a-La0.8Al0.2O1.5/Si interface by ML-r²SCAN with hybrid band edges (remark: a learned potential made the glass; this method failed a lab check) → CBO (La0.8Al0.2O1.5 relative to Si) 2.0 eV
a-Y0.6Si0.4O1.7/GaSb interface by ML-r²SCAN with hybrid band edges (remark: a learned potential made the glass; this method failed a lab check) → CBO (Y0.6Si0.4O1.7 relative to GaSb) 2.8 eV
a-Zr0.9Si0.1O1.71N0.19/monolayer MoTe2 interface by ML-r²SCAN with hybrid band edges (remark: a learned potential made the glass; this method failed a lab check) → CBO (Zr0.9Si0.1O1.71N0.19 relative to MoTe2) 1.2 eV
a-P0.8Pr0.2O2.3/GaN interface by ML-r²SCAN with hybrid band edges (remark: a learned potential made the glass; this method failed a lab check; 4f levels left out) → CBO (P0.8Pr0.2O2.3 relative to GaN) 4.5 eV
a-Be2B2O5/monolayer MoS2 interface by ML-r²SCAN with hybrid band edges (remark: a learned potential made the glass; this method failed a lab check) → CBO (Be2B2O5 relative to MoS2) 3.6 eV
amorphous Ho2O3 on monolayer MoSe2 by ML-r²SCAN with hybrid band edges (remark: a learned potential made the glass; this method failed a lab check; 4f levels left out) → CBO (Ho2O3 relative to MoSe2) 2.8 eV
a-Ta0.8Nb0.2O1.52N0.65/Ga2AsSb interface by ML-r²SCAN with hybrid band edges (remark: a learned potential made the glass; this method failed a lab check) → CBO (Ta0.8Nb0.2O1.52N0.65 relative to Ga2AsSb) 1.0 eV
amorphous Al0.8Pr0.2O1.29N0.14 on GaN by ML-r²SCAN with hybrid band edges (remark: a learned potential made the glass; this method failed a lab check; 4f levels left out) → CBO (Al0.8Pr0.2O1.29N0.14 relative to GaN) 2.2 eV
a-Be2Nb2O7/GaN interface by ML-r²SCAN with hybrid band edges (remark: a learned potential made the glass; this method failed a lab check) → CBO (Be2Nb2O7 relative to GaN) 1.1 eV
a-AlO1.29N0.14/GaN interface by ML-r²SCAN with hybrid band edges (remark: a learned potential made the glass; this method failed a lab check) → CBO (Al1O1.29N0.14 relative to GaN) 2.4 eV
a-Ge0.7Al0.3O1.85/GaN interface by ML-r²SCAN with hybrid band edges (remark: a learned potential made the glass; this method failed a lab check) → CBO (Ge0.7Al0.3O1.85 relative to GaN) 1.5 eV
a-Si0.9Ga0.1O1.95/InGaAs2 interface by ML-r²SCAN with hybrid band edges (remark: a learned potential made the glass; this method failed a lab check) → CBO (Si0.9Ga0.1O1.95 relative to InGaAs2) 4.2 eV
a-Ti0.8Al0.2O1.9/Si interface by ML-r²SCAN with hybrid band edges (remark: a learned potential made the glass; this method failed a lab check) → CBO (Ti0.8Al0.2O1.9 relative to Si) 0.2 eV
a-Ti0.8Gd0.2O1.9/4H-SiC interface by ML-r²SCAN with hybrid band edges (remark: a learned potential made the glass; this method failed a lab check) → CBO (Ti0.8Gd0.2O1.9 relative to 4H-SiC) -0.4 eV
amorphous MgSiO3 on GaN by ML-r²SCAN with hybrid band edges (remark: a learned potential made the glass; this method failed a lab check) → CBO (MgSiO3 relative to GaN) 3.0 eV
a-TiO2/AlGaAs2 interface by ML-r²SCAN with hybrid band edges (remark: a learned potential made the glass; this method failed a lab check) → CBO (TiO2 relative to AlGaAs2) -0.2 eV
a-Y0.9Sc0.1O1.5/GaN interface by ML-r²SCAN with hybrid band edges (remark: a learned potential made the glass; this method failed a lab check) → CBO (Y0.9Sc0.1O1.5 relative to GaN) 1.4 eV
a-Er0.6Ta0.4O1.9/4H-SiC interface by ML-r²SCAN with hybrid band edges (remark: a learned potential made the glass; this method failed a lab check; 4f levels left out) → CBO (Er0.6Ta0.4O1.9 relative to 4H-SiC) 0.3 eV
a-Zn0.7Ti0.3O1.11As0.12/monolayer MoTe2 interface by ML-r²SCAN with hybrid band edges (remark: a learned potential made the glass; this method failed a lab check) → CBO (Zn0.7Ti0.3O1.11As0.12 relative to MoTe2) 1.0 eV
a-Si0.6B0.4O1.1N0.47/GaN interface by ML-r²SCAN with hybrid band edges (remark: a learned potential made the glass; this method failed a lab check) → CBO (Si0.6B0.4O1.1N0.47 relative to GaN) 3.9 eV
amorphous Y0.6Zr0.4O1.7 on Ge by ML-r²SCAN with hybrid band edges, after melting in r²SCAN (remark: this method failed a lab check) → CBO (Y0.6Zr0.4O1.7 relative to Ge) 2.5 eV
a-Ba0.7Al0.3O1.59N0.18/GaN interface by ML-r²SCAN with hybrid band edges (remark: a learned potential made the glass; this method failed a lab check) → CBO (Ba0.7Al0.3O1.59N0.18 relative to GaN) 1.5 eV
a-La0.6Ga0.4O1.5/GaN interface by ML-r²SCAN with hybrid band edges (remark: a learned potential made the glass; this method failed a lab check) → CBO (La0.6Ga0.4O1.5 relative to GaN) 1.4 eV
a-Er2Ba2O5/Ge interface by ML-r²SCAN with hybrid band edges (remark: a learned potential made the glass; this method failed a lab check; 4f levels left out) → CBO (Er2Ba2O5 relative to Ge) 2.2 eV
a-Al0.7La0.3O0.91P0.39/GaN interface by ML-r²SCAN with hybrid band edges (remark: a learned potential made the glass; this method failed a lab check) → CBO (Al0.7La0.3O0.91P0.39 relative to GaN) 1.7 eV
a-Al0.5Ho0.5O1.09N0.27/4H-SiC interface by ML-r²SCAN with hybrid band edges (remark: a learned potential made the glass; this method failed a lab check; 4f levels left out) → CBO (Al0.5Ho0.5O1.09N0.27 relative to 4H-SiC) 0.4 eV
a-NbO1.52N0.65/SiGe interface by ML-r²SCAN with hybrid band edges (remark: a learned potential made the glass; this method failed a lab check) → CBO (Nb1O1.52N0.65 relative to SiGe) 0.1 eV
a-AlErO3/monolayer WS2 interface by ML-r²SCAN with hybrid band edges (remark: a learned potential made the glass; this method failed a lab check; 4f levels left out) → CBO (AlErO3 relative to WS2) 2.7 eV
amorphous Al0.8In0.2O1.5 on 4H-SiC by ML-r²SCAN with hybrid band edges (remark: a learned potential made the glass; this method failed a lab check) → CBO (Al0.8In0.2O1.5 relative to 4H-SiC) -0.5 eV
a-SrO/4H-SiC interface by ML-r²SCAN with hybrid band edges (remark: a learned potential made the glass; this method failed a lab check) → CBO (SrO relative to 4H-SiC) -0.8 eV
amorphous Tb1S0.91N0.39 on GaAs by ML-r²SCAN with hybrid band edges (remark: a learned potential made the glass; this method failed a lab check; 4f levels left out) → CBO (Tb1S0.91N0.39 relative to GaAs) 0.9 eV